Calculated results with some random noise added

According to approximate HSE06, the Sr-on-Zr substitution in the first coordination shell of one Ca atom in place of a host Zr atom in monoclinic ZrO2 (P21/c) (remark: the host may rearrange around Ca_Zr–Sr_Zr(+1); a lower state of Ca_Zr–Sr_Zr(+1) may be missing; the host may rearrange around Ca_Zr(0); the host may rearrange around Sr_Zr(0)) has a binding energy of the complex formed via Ca_Zr(0) + Sr_Zr(0) + h⁺ → Ca_Zr–Sr_Zr(+1) of 1.75 eV. According to approximate HSE06, Sc in place of one Hf atom paired with a vacant O site in HfZrO4 (Pc) (an ordered alloy) has a reaction energy gain for Sc_Hf(-1) + v_O(+2) → Sc_Hf–v_O(+1) of 0.87 eV. At the approximate HSE06 level, the Fe_Ga-F_i pair in alpha-GaN (remark: Fe_Ga–F_i can rearrange into a lower defect; F_i can rearrange into a lower defect) shows a stabilization energy of the pair in Fe_Ga(0) + F_i(0) → Fe_Ga–F_i(0) of 0.29 eV. At the approximate HSE06 level, a complex of boron replacing a carbon atom and a Cl_C substitution in 4H-SiC (P63mc) shows a fixed-charge binding energy (q = -2) of 0.6 eV.